Estimates for ideal, clean interfaces

| Formula | Theory | Remark | Result |
|---|---|---|---|
| TbHg(111) deposited on HoHg(100) | surrogate r2SCAN+rVV10 | - | interface separation energy 2.52 J/m^2 |
| Y2C(0001) deposited on BaMg2Sb2(0001) | surrogate r2SCAN+rVV10 | this method failed a lab check: work of separation | interface separation energy 1.32 J/m^2 |
| KCl(100) deposited on CsAgO(110) | surrogate r2SCAN+rVV10 | - | interface separation energy 0.25 J/m^2 |
| RbDyS2(10-11) deposited on LaAsTe(001) | surrogate r2SCAN+rVV10 | - | interface separation energy 0.87 J/m^2 |
| ZrOS(110) deposited on Cu3NbSe4(110) | surrogate r2SCAN+rVV10 | - | interface separation energy 0.9 J/m^2 |
| Sn(110) deposited on KTbS2(10-11) | surrogate r2SCAN+rVV10 | this method failed a lab check: work of separation | interface separation energy 0.59 J/m^2 |
| Mo(110) on a NiSi2(111) substrate | surrogate r2SCAN+rVV10 | this method has passed no lab check, and failed one on pairs that react | work of interfacial separation per unit area 3.87 J/m^2 |
| tetragonal BaTiO3(100) deposited on MgAl2C2(0001) | surrogate r2SCAN+rVV10 | - | interface separation energy 2.21 J/m^2 |
| TiC(100) deposited on Pa(110) | surrogate r2SCAN+rVV10 | - | interface separation energy 3.35 J/m^2 |
| Ir2Si(001) deposited on MgAu(111) | surrogate r2SCAN+rVV10 | - | interface separation energy 3.06 J/m^2 |
| SnO(001) deposited on Ba3GeO(010) | surrogate r2SCAN+rVV10 | - | interface separation energy 0.48 J/m^2 |
| Pd4Se(100) deposited on NiSb(10-10) | surrogate r2SCAN+rVV10 | - | interface separation energy 2.87 J/m^2 |
| YSe(100) deposited on LiTl(111) | surrogate r2SCAN+rVV10 | - | interface separation energy 0.92 J/m^2 |
| Ca(111) on an Y2Si2O7(111) substrate | surrogate r2SCAN+rVV10 | this method failed a lab check: a work of adhesion's change between two substrates | work of interfacial separation per unit area 1.38 J/m^2 |
| ZrTe(11-20) deposited on Gd2BiO2(001) | surrogate r2SCAN+rVV10 | - | interface separation energy 1.79 J/m^2 |
| P6322 Ni3N(0001) on P63/mmc C(0001) | surrogate r2SCAN+rVV10 | - | interface separation energy 0.45 J/m^2 |
| LaSn3(110) deposited on Pd(111) | surrogate r2SCAN+rVV10 | - | interface separation energy 2.96 J/m^2 |
| Ti3AlN(110) deposited on VH2(110) | surrogate r2SCAN+rVV10 | - | interface separation energy 4.9 J/m^2 |
| Ca(100) deposited on MnPt(110) | surrogate r2SCAN+rVV10 | - | interface separation energy 2.53 J/m^2 |
| AlNbO4(001) deposited on Bi2O2S(110) | surrogate r2SCAN+rVV10 | - | interface separation energy 0.94 J/m^2 |
| Ni3Se2(01-12) deposited on Rb2SnCl6(110) | surrogate r2SCAN+rVV10 | this method failed a lab check: work of separation | interface separation energy 0.18 J/m^2 |
| CaHCl(001) deposited on Y3TaO7(010) | surrogate r2SCAN+rVV10 | - | interface separation energy 0.64 J/m^2 |
| Ag(100) deposited on Sr3SnO(100) | surrogate r2SCAN+rVV10 | - | interface separation energy 1.43 J/m^2 |
| CuAu(101) deposited on Zr(10-11) | surrogate r2SCAN+rVV10 | - | interface separation energy 3.52 J/m^2 |
| ThTe(110) deposited on Ti2O(01-11) | surrogate r2SCAN+rVV10 | - | interface separation energy 2.07 J/m^2 |
| K3AuO(110) deposited on Sr3SiO(100) | surrogate r2SCAN+rVV10 | - | interface separation energy 1.35 J/m^2 |
| Pm-3m YMg(100) on Cmcm Y3Ge4(001) | surrogate r2SCAN+rVV10 | - | interface separation energy 2.57 J/m^2 |
| Ta5B6(010) deposited on MgH2(110) | surrogate r2SCAN+rVV10 | this method failed a lab check: work of separation | interface separation energy 1.79 J/m^2 |
| cubic ZnS(110) deposited on CuBSe2(101) | surrogate r2SCAN+rVV10 | - | interface separation energy 0.51 J/m^2 |
| Pbcn W2C(010) on P63/mmc Ti(0001) | surrogate r2SCAN+rVV10 | - | interface separation energy 5.64 J/m^2 |
| P63/mmc Ti2AlN(0001) on F-43m GaSb(111)B | surrogate r2SCAN+rVV10 | this method failed a lab check: work of separation | interface separation energy 3.62 J/m^2 |
| Pnnm Bi2O2S(021) on P-3m1 La2O2S(0001) | surrogate r2SCAN+rVV10 | - | interface separation energy 0.7 J/m^2 |